Surrogate-model predictions

SiTe₂(0001) deposited on MgCu₂(110); ML-estimated r²SCAN+rVV10; W_sep: 1.71 J/m^2
Ti₂AlN(0001) deposited on hexagonal YSi₂(101̄0); ML-estimated r²SCAN+rVV10; W_sep: 3.72 J/m^2
Mo₂B(211) deposited on TaB₂(0001); ML-estimated r²SCAN+rVV10; W_sep: 5.69 J/m^2
Tl(0001) deposited on Sc₂Si₂O₇(110) (thortveitite type); ML-estimated r²SCAN+rVV10 (remark: this method failed a lab check: a work of adhesion's change between two substrates); W_sep: 0.4 J/m^2
Au(111) deposited on Gd₃BiO₃(001); ML-estimated r²SCAN+rVV10 (remark: this method failed a lab check: work of separation); W_sep: 1.17 J/m^2
LiF(100) deposited on Bi₂GeO₅(110); ML-estimated r²SCAN+rVV10; W_sep: 0.53 J/m^2
RuGa₂(001) deposited on MnTe(0001); ML-estimated r²SCAN+rVV10; W_sep: 1.31 J/m^2
Zr₃O(0001) deposited on Si(111); ML-estimated r²SCAN+rVV10 (remark: this method failed a lab check: work of separation); W_sep: 3.71 J/m^2
Pm-3m TaIr3(110) on P-43m Cu3VS4(110); ML-estimated r²SCAN+rVV10 (remark: this method failed a lab check: work of separation); W_sep: 2.61 J/m^2
Ac(111) deposited on Hf₂Si(211); ML-estimated r²SCAN+rVV10; W_sep: 2.35 J/m^2
Sn(110) deposited on CaMg₂N₂(0001); ML-estimated r²SCAN+rVV10 (remark: this method failed a lab check: work of separation); W_sep: 0.85 J/m^2
PrMg(111) deposited on NbIr₃(100); ML-estimated r²SCAN+rVV10; W_sep: 4.13 J/m^2
InTe(110) deposited on Sc₄C₃(110); ML-estimated r²SCAN+rVV10 (remark: this method failed a lab check: work of separation); W_sep: 2.19 J/m^2
TaB(001) deposited on SrAu₂O₄(110); ML-estimated r²SCAN+rVV10 (remark: this method failed a lab check: work of separation); W_sep: 5.09 J/m^2
SnWO₄(010) deposited on AgInSe₂(101); ML-estimated r²SCAN+rVV10; W_sep: 0.41 J/m^2
P42/mnm MgF2(101) on F-43m AlSb(100); ML-estimated r²SCAN+rVV10; W_sep: 0.44 J/m^2
Pt₂B(0001) deposited on LiTa₃O₈(110); ML-estimated r²SCAN+rVV10 (remark: this method failed a lab check: work of separation); W_sep: 0.82 J/m^2
Pm-3m ThTe(110) on Pm-3n Nb3Te(110); ML-estimated r²SCAN+rVV10; W_sep: 2.67 J/m^2
HfGe₂(010) deposited on BiCuS₂(100); ML-estimated r²SCAN+rVV10 (remark: this method failed a lab check: work of separation); W_sep: 1.88 J/m^2
MgCu₂(111) deposited on V₂GaC(0001); ML-estimated r²SCAN+rVV10; W_sep: 4.28 J/m^2
Ca(001) deposited on HfO₂(1̄11) (baddeleyite structure); ML-estimated r²SCAN+rVV10 (remark: this method failed a lab check: a work of adhesion's change between two substrates); W_sep: 1.31 J/m^2
P63/mmc K3Bi(10-10) on F-43m SiC(110); ML-estimated r²SCAN+rVV10; W_sep: 0.69 J/m^2
Fm-3m Rh(111) on Fd-3m Bi2Ru2O7(100); ML-estimated r²SCAN+rVV10; W_sep: 1.82 J/m^2
RbAlF₄(001) deposited on rhombohedral Ga₂O₃(011̄2); ML-estimated r²SCAN+rVV10; W_sep: 0.31 J/m^2